crystal; space group; theory; result
TcSi23O48; C2; ML-DFT (r2SCAN); electronic permittivity 2.54
Ag2B2O4(OH)4·6H2O; P-1; ML-r2SCAN and r2SCAN+rVV10; electronic permittivity 2.72
AlCaRbF6; P-31c; ML-DFT (r2SCAN); electronic permittivity by r2SCAN 1.86
ZnCs2SiTe2S2; C2/c; ML-DFT (r2SCAN); electronic permittivity by r2SCAN 4.22
Ag2Mg3P2O10H2; C2/m; ML-hybrid DFT (HSE06); electronic permittivity 2.93
Ca2OTe; P21; ML-DFT (r2SCAN); electronic permittivity 4.96
C16H13N3S; P-1; ML-DFT (r2SCAN); electronic permittivity by r2SCAN 3.25
Li4O3H2; R3c; ML-DFT (r2SCAN); electronic permittivity by r2SCAN 2.38
Lu3Ge6N11; P4bm; ML-DFT (r2SCAN); electronic permittivity by r2SCAN 5.31
Na5BiP4O14; P-1; ML-DFT (r2SCAN); electronic permittivity 2.65
Ca3Hf2MgZr2S12; Pc; ML-hybrid DFT (HSE06); electronic permittivity 6.44
NiLa2GeO6; P21/c; ML-r2SCAN+U and HSE06; electronic permittivity 4.48